compound  functional  remark  W_sep [J m⁻²]
Os(0001) on a rhombohedral perovskite-type LaAlO₃(11−20) substrate  ML-r2SCAN+rVV10  this method failed a lab check  1.4
V(110) on a FeB-type ZrSi(210) substrate  ML-r2SCAN+rVV10  this method failed a lab check  3.9
Mo(110) on a TiSi₂(111) (C49 type) substrate  ML-r2SCAN+rVV10  this method failed a lab check  4.2
Y(0001) on a CuAl2-type Ta₂Si(112) substrate  ML-r2SCAN+rVV10  this method failed a lab check  3.2
Pt(111) on a Ti-terminated 312 MAX-type Ti₃AlC₂(0001) substrate  ML-r2SCAN+rVV10  this method failed a lab check  6.1
Ir(001) on a paratellurite-type TeO₂(100) substrate  ML-r2SCAN+rVV10  this method failed a lab check  1.4
K(110) on a B-type pentoxide-type Ta₂O₅(100) substrate  ML-r2SCAN+rVV10  this method failed a lab check  0.8
Pd(111) on a TaN(001) (rock salt type) substrate  ML-r2SCAN+rVV10  this method failed a lab check  3.8
La(001) on an anti-rutile-type Ti₂N(110) substrate  ML-r2SCAN+rVV10  this method failed a lab check  2.5
Pb(001) on a Si₃N₄(0001) (β-silicon nitride type) substrate  ML-r2SCAN+rVV10  this method failed a lab check  0.6
Re(0001) on a matlockite-type LaOBr(001) substrate  ML-r2SCAN+rVV10  this method failed a lab check  0.5
W(110) on a delafossite-type PdCoO₂(01−12) substrate  ML-r2SCAN+rVV10  this method failed a lab check  3.5
Cr(110) on a zircon-type ScPO₄(100) substrate  ML-r2SCAN+rVV10  this method failed a lab check  1.1
RuAl(110) on a FeB-type TiSi(210) substrate  ML-r2SCAN+rVV10  this method failed a lab check  3.8
Rh(001) on Li-ended LiAlO2(101) (γ-LiAlO2 structure)  ML-r2SCAN+rVV10  this method failed a lab check  1.0
Pb(001) on a β-YF3-type YF₃(010) substrate  ML-r2SCAN+rVV10  this method failed a lab check  0.2
CuAu(101) on ZrO2-ended BaZrO3(001) (cubic perovskite structure)  ML-r2SCAN+rVV10  this method failed a lab check  1.0
Ni(111) on a fluorite-type NiSi₂(111) substrate  ML-r2SCAN+rVV10  this method failed a lab check  3.7
Cd(0001) on an anti-CdI2-type Nb₂C(0001) substrate  ML-r2SCAN+rVV10  this method failed a lab check  2.9
Sr(111) on a C40-type VSi₂(0001) substrate  ML-r2SCAN+rVV10  this method failed a lab check  1.7
K(110) on a rhombohedral trifluoride-type AlF₃(11−20) substrate  ML-r2SCAN+rVV10  this method failed a lab check  0.5
Cu3Au(111) on MoSi2(101) (molybdenum disilicide structure)  ML-r2SCAN+rVV10  this method failed a lab check  3.1
Al(111) on a spinel-type MgGa₂O₄(001) substrate  ML-r2SCAN+rVV10  this method failed a lab check  0.9
K(110) on a scheelite-type CaWO₄(112) substrate  ML-r2SCAN+rVV10  this method failed a lab check  0.5
Mg(0001) on a β-YF3-type YF₃(111) substrate  ML-r2SCAN+rVV10  this method failed a lab check  0.5
Al(001) on a C-terminated tungsten carbide-type WC(0001) substrate  ML-r2SCAN+rVV10  this method failed a lab check  5.3
Sb(0001) on a rock salt-type TaC(001) substrate  ML-r2SCAN+rVV10  this method failed a lab check  0.7
Al₃Sc(111) on a N-terminated TaN(0001) (tungsten carbide type) substrate  ML-r2SCAN+rVV10  this method failed a lab check  4.4
Sc(0001) on a CrB-type TaB(101) substrate  ML-r2SCAN+rVV10  this method failed a lab check  4.0
TiAl(101) on an orthorhombic perovskite-type LaInO₃(100) substrate  ML-r2SCAN+rVV10  this method failed a lab check  2.8
Os(0001) on YSi(010) (CrB structure)  ML-r2SCAN+rVV10  this method failed a lab check  3.1
Cu(001) on BaF2(110) (fluorite structure)  ML-r2SCAN+rVV10  this method failed a lab check  0.4